Estimated by a model fitted to DFT

α-quartz silicon(IV) oxide (space group P3221), F interstitial paired with a S-for-O substitution by ML-HSE (remark: shallow levels aren't counted) -> (1+/0) thermodynamic transition level above the valence band edge 2.8 eV
anatase titanium(IV) oxide, interstitial Bi diffusion, q=+3 by ML-r²SCAN -> migration barrier 1.31 eV
3C-carborundum (space group F-43m), In-for-Si substitution paired with a Cl-for-C substitution by ML-HSE -> association energy ((Cl_C-In_Si)¹⁺ formed from Cl_C²⁺ + In_Si¹⁻, > 0 is attractive) 1.63 eV
monoclinic zirconium(IV) oxide (space group P21/c), Te-for-O substitution paired with a N-for-O substitution by ML-predicted HSE (remark: shallow levels aren't counted) -> (1+/1-) thermodynamic transition level above the valence band edge 2.67 eV
cubic zinc monosulfide, Ni interstitial paired with a Cl-for-S substitution by ML-estimated HSE -> association energy ((Cl_S-Ni_i)¹⁺ formed from Cl_S¹⁺ + Ni_i⁰, > 0 is attractive) 0.13 eV
Cu2O (space group Pn-3m), Ta on Cu's site next to interstitial vanadium (V, which isn't a vacancy) by ML-predicted HSE -> association energy (Fermi level at the conduction band minimum, > 0 is attractive) 0.75 eV
zinc telluride, Se-for-Te substitution paired with a Cu-for-Zn substitution by ML-HSE -> association energy (neutral pair from neutral constituents, > 0 is attractive) 0.15 eV
hafnium zirconate (space group Pc), Li-for-Zr substitution paired with an Ag-for-Hf substitution, an ordered alloy by ML-HSE (remark: shallow levels aren't counted) -> (3-/4-) thermodynamic transition level above the valence band edge 2.11 eV
rutile GeO2 (space group P42/mnm), C on O's site next to interstitial F by ML-HSE (remark: shallow levels aren't counted) -> (3+/2+) thermodynamic transition level above the valence band edge 1.66 eV
antiferrodistortive strontium titanium trioxide, Sr vacancy paired with a C-for-Sr substitution by estimated HSE (remark: shallow levels aren't counted) -> (2+/0) thermodynamic transition level below the conduction band edge 2.81 eV
cubic boron monoarsenide (space group F-43m), B vacancy paired with a Cl-for-As substitution by ML-predicted HSE -> association energy ((Cl_As-V_B)¹⁺ formed from Cl_As¹⁺ + V_B⁰, > 0 is attractive) 2.63 eV
β-trisilicon tetranitride, O interstitial paired with a Fe-for-Si substitution by ML-HSE -> association energy ((Fe_Si-O_i)¹⁺ formed from Fe_Si¹⁺ + O_i⁰, > 0 is attractive) 0.56 eV